Machine-learning estimates, not calculations

Formula & Symmetry & System & Theory & Remark & Result \\
\hline
SiO2 & P3221 & Fe migration by the interstitial mechanism, α-quartz, charge +3 & ML-predicted r2SCAN & - & rate-limiting migration barrier 0.21 eV \\
zinc-blende AlAs & - & extra, interstitial O atom beside an Ag_Al substitution & ML-estimated HSE06 & shallow levels aren't counted & location of ε(0/-1) above the valence band edge 0.63 eV \\
w-AlN & - & W substituting for Al and Mg on the Al sublattice side by side & surrogate HSE06 & - & charge-neutral pair binding energy 3.84 eV \\
hexagonal La2O3 & - & C_O-Mn_La pair & ML-HSE06 & shallow levels aren't counted & +1/0 thermodynamic level below the CBM 2.06 eV \\
zinc-blende GaP & - & V_Ga vacancy paired with a vacant gallium site & ML-HSE06 & - & defect-pair binding energy for v_Ga(0) + v_Ga(0) → v_Ga–v_Ga(0) 1.09 eV \\
HfZrO4 & Pc & vacancy of Hf next to interstitial Na, an ordered alloy & ML-HSE06 & shallow levels aren't counted & ε(-1/-3) referenced to the valence band edge 1.71 eV \\
Al2O3 & R-3c & Ag interstitial, q = 0, corundum & ML-estimated HSE06 & - & kinetic barrier to long-range diffusion 1.31 eV \\
β-Ga2O3 & - & Li_Ga-O_i pair & estimated HSE06 & - & energy lowering upon pairing, Li_Ga(0) + O_i(+1) → Li_Ga–O_i(+1) 1.89 eV \\
3C-SiC & - & O substituting for C in the first coordination shell of Cu occupying one Si site & ML-HSE06 & shallow levels aren't counted & location of ε(+1/0) above the valence band edge 0.26 eV \\
zircon-type ZrSiO4 & - & C on O's site next to Hf on Si's site & ML-predicted HSE06 & - & charge-conserving binding energy for C_O(+2) + Hf_Si(0) → C_O–Hf_Si(+2) 0.61 eV \\
cubic Y2O3 & Ia-3 & vacancy on the Y sublattice as a nearest neighbour of substitutional C on the O site & estimated HSE06 & shallow levels aren't counted & -3/-4 ionization level above the VBM 4.81 eV \\
alpha-quartz GeO2 & - & Fe_Ge substitution beside substitutional As on the Ge sublattice & surrogate HSE06 & - & energy released by the reaction As_Ge(+1) + Fe_Ge(+1) → As_Ge–Fe_Ge(+2) -0.4 eV \\
silicon & - & Na at an interstitial site immediately neighbouring interstitial Co & estimated HSE06 & shallow levels aren't counted & thermodynamic charge transition level (+1/0) from the valence band 1.02 eV \\
monoclinic HfO2 & P21/c & Zr_Hf-Be_i pair & surrogate HSE06 & - & binding energy (attraction positive) for Zr_Hf(0) + Be_i(0) → Zr_Hf–Be_i(0) 0.11 eV \\
rock-salt MgO & - & Sn on Mg's site next to Ti on Mg's site & estimated HSE06 & - & pair binding energy at total charge 0 0.37 eV \\
monoclinic ZrO2 & - & H at an interstitial site as a nearest neighbour of C on the Zr sublattice & ML-estimated HSE06 & - & complex binding energy, C_Zr(-4) + H_i(-1) → C_Zr–H_i(-5) 1.22 eV \\
zinc-blende InP & - & Sn at a site normally held by In and Ga substituting for P on neighbouring sites & estimated HSE06 & - & fixed-charge binding energy for Ga_P(0) + Sn_In(+1) → Ga_P–Sn_In(+1) 0.43 eV \\
SiGe, ordered as zinc blende (the real alloy is random) & - & interstitial Al in the -1 charge state & ML-estimated r2SCAN & - & migration barrier 1.04 eV \\
zinc-blende CdTe & F-43m & Si-on-Cd substitution in the first coordination shell of Sn substituting for Cd & ML-predicted HSE06 & - & binding energy (positive if they attract) (between neutral defects) 0.34 eV \\
C-type Sc2O3 & - & nearest-neighbor pair of an extra, interstitial N atom and substitutional Se on the O sublattice & surrogate HSE06 & - & binding energy associated with Se_O(+2) + N_i(+2) → Se_O–N_i(+4) -0.3 eV \\
InGaZnO4 & P2/m & nearest-neighbor pair of a vacancy on the Ga site and O substituting for In, an ordered alloy & ML-predicted HSE06 & shallow levels aren't counted & transition level above valence band (-2/-3) 2.85 eV \\
wurtzite GaN & - & nearest-neighbour configuration of one F atom in an interstitial position and the Hf-on-Ga substitution & ML-predicted HSE06 & - & complex binding energy with E_F at the valence band's top 0.01 eV \\
orthorhombic Si2N2O & - & complex of the N_O substitutional defect and substitutional W on the Si site at nearest-neighbour separation & estimated HSE06 & - & binding energy of the complex formed via N_O(-1) + W_Si(-2) → N_O–W_Si(-3) -0.98 eV \\
α-Ge & - & O on Ge's site next to interstitial C & surrogate HSE06 & - & charge-neutral pair binding energy 2.61 eV \\